Estimates from a network trained on simulations for materials that may not exist:

ML-r²SCAN+rVV10 run on VLiAs2S6 bilayer (remark: this method failed a lab check) finished: work of separation = 0.26 J/m²
ML-r²SCAN+rVV10 run on Fe3Se4 bilayer (remark: this method failed a lab check) finished: work of separation = 0.38 J/m²
ML-r²SCAN+rVV10 run on NiS2 bilayer (remark: this method failed a lab check) finished: work of separation = 0.45 J/m²
ML-r²SCAN+rVV10 run on PtNbS4 bilayer (remark: this method failed a lab check) finished: work of separation = 0.35 J/m²
ML-r²SCAN+rVV10 run on bilayer CrGeTe (remark: this method failed a lab check) finished: work of separation = 0.39 J/m²
ML-r²SCAN+rVV10 run on Sr3Fe2O5I2 bilayer (remark: this method failed a lab check) finished: work of separation = 0.29 J/m²
ML-r²SCAN+rVV10 run on GeAs2S6 bilayer (remark: this method failed a lab check) finished: work of separation = 0.26 J/m²
ML-r²SCAN+rVV10 run on TaSe bilayer (remark: this method failed a lab check) finished: work of separation = 0.50 J/m²
ML-r²SCAN+rVV10 run on MgAl2Se4 bilayer (remark: this method failed a lab check) finished: work of separation = 0.23 J/m²
ML-r²SCAN+rVV10 run on FeBr3 bilayer (remark: this method failed a lab check) finished: work of separation = 0.20 J/m²
ML-r²SCAN+rVV10 run on BiCl(ClH) bilayer (remark: this method failed a lab check) finished: work of separation = 0.27 J/m²
ML-r²SCAN+rVV10 run on bilayer CdBr (remark: this method failed a lab check) finished: work of separation = 0.21 J/m²
ML-r²SCAN+rVV10 run on MgIn2Te4 bilayer (space group No. 186) (remark: this method failed a lab check) finished: work of separation = 0.24 J/m²
ML-r²SCAN+rVV10 run on HfNBr bilayer (space group No. 59) (remark: this method failed a lab check) finished: work of separation = 0.25 J/m²
ML-r²SCAN+rVV10 run on RhPS4 bilayer (remark: this method failed a lab check) finished: work of separation = 0.27 J/m²
ML-r²SCAN+rVV10 run on PdSe2O6 bilayer (remark: this method failed a lab check) finished: work of separation = 0.40 J/m²
ML-r²SCAN+rVV10 run on Sb2SeS2 bilayer (remark: this method failed a lab check) finished: work of separation = 0.29 J/m²
ML-r²SCAN+rVV10 run on bilayer MgPTe3 (remark: this method failed a lab check) finished: work of separation = 0.25 J/m²
ML-r²SCAN+rVV10 run on bilayer CrPS4 (remark: this method failed a lab check) finished: work of separation = 0.25 J/m²
ML-r²SCAN+rVV10 run on WSe2 bilayer (remark: this method failed a lab check) finished: work of separation = 0.35 J/m²
ML-r²SCAN+rVV10 run on Bi2SO6 bilayer (remark: this method failed a lab check) finished: work of separation = 0.43 J/m²
ML-r²SCAN+rVV10 run on Cu3S2O6I2 bilayer (remark: this method failed a lab check) finished: work of separation = 0.25 J/m²
ML-r²SCAN+rVV10 run on SbSiTe3 bilayer (remark: this method failed a lab check) finished: work of separation = 0.29 J/m²
ML-r²SCAN+rVV10 run on bilayer HgCdAsBr (remark: this method failed a lab check) finished: work of separation = 0.36 J/m²